# Estimates from a network trained on simulations for materials that may not exist

We ran ML-r2SCAN shifted to the HSE06 gap on Ba₃HfGe₂O₉ (P2₁/c, monoclinic) and found that its 589 nm absorption coefficient due to k-conserving transitions is 0.0 per μm.